ML estimates for materials that may not exist (not calculations).

[ML-r²SCAN+U shifted to the HSE06 gap] monoclinic K2AgVOF5 [Cm]: refractive index in the long-wavelength limit = 1.65
[ML-DFT (r2SCAN)] monoclinic PtSi4Ga [C2/c]: largest intraband plasma frequency = 4.12 eV